crystal	symmetry	case	theory	remark	result
tetragonal copper magnesium aluminum telluride (CuMg₂AlTe₄)	#82	Zn in an interstitial position (Znᵢ)	an ML model of the study of a defect (r2SCAN+rVV10, against HSE06's band edges)	further charges may be stable	defect formation energy E_f (E_F at midgap, most favorable chemical potentials) 2.6 eV
monoclinic Zn₂Si₂SbP₃	#5	antisite Sb on the P sublattice (Sb_P), at the allowed chemical potentials that minimize its formation energy	ML-r2SCAN with HSE06 band edges	further charges may be stable	ΔH_f (E_F = E_VBM + E_g/2) 0.3 eV